formula  symmetry  case  functional  result
AgMn2SnTe4  I-42m  -  ML-r²SCAN+rVV10  C11 45 GPa
ZnMoF6  P-31c  -  ML-r²SCAN+SOC  r2SCAN-calculated gap including spin-orbit effects 1.19 eV
ordered FeGe0.5Si0.5  P4/mmm  neutral silicon monovacancy (VSi), Si-rich growth conditions  ML-r²SCAN  change in total magnetic moment -0.01 μB
Ca3CrSbO7  I4mm  -  ML-r²SCAN+U  energy of the next same-spin conduction band above the lowest conduction band 0.89 eV
LaNi3Ga2  P6/mmm  -  ML-r²SCAN  bulk resistivity times mean free path along the axis where the product is largest 23.2 ×10⁻¹⁶ Ω m²
BaMgSiO6  P312  -  ML-r²SCAN shifted to the HSE06 gap  refractive index along the c axis at 589 nm 1.70
BaCa3TiAs4  P-43n  absolute temperature 300 K  ML-r²SCAN  heat-capacity-weighted anharmonic phonon linewidth as a percentage of frequency 1.54
Ti6IrTe2  P-62m  -  ML-r²SCAN  ρλ 19.0 ×10⁻¹⁶ Ω m²